crystal  space group  case  theory  remark  result
iron mononitride (FeN)  F-43m  Fe vacancy defect (VFe)  ML-hybrid DFT (HSE06)  further charges may be stable  transition level above valence band (0/-1) 1.02 eV
VCrMn3  Cmcm  -  ML-DFT (r2SCAN)  -  bulk modulus 82 GPa